Estimated by a model fitted to DFT

monoclinic ZrO$_{2}$, defect pair of a Se dopant on an O site and an In dopant on a Zr site (Se$_{\mathrm{O}}$–In$_{\mathrm{Zr}}$)
functional: ML-estimated HSE06
pair binding energy for neutral defects (energy released on pairing): 1.62 eV

monoclinic HfO2 [P21/c], interstitial N next to interstitial N
functional: ML-HSE06
pair binding energy for N$_{\mathrm{i}}^{-1}$ + N$_{\mathrm{i}}^{-1}$ -> (N$_{\mathrm{i}}$-N$_{\mathrm{i}}$)$^{-2}$ (energy released on pairing): 0.64 eV